lead titanate–lead metastannate heterointerface, pseudomorphic on SrSnO3(001) by an ML model of a dielectric-dependent hybrid + spin-orbit coupling (remark: this method failed a lab check) => barrier height for holes going from PbTiO3 to PbSnO3 0.53 eV
Sc2B4O9 [P-3c1] by ML-GW (G₀W₀@r²SCAN) => predicted band gap Eg 7.55 eV